Surrogate-model predictions

crystal	theory	work of separation [J/m^2]
Cmcm TiSi2(001) on P6/mmm LaCu2(10-11)	surrogate r2SCAN+rVV10	2.67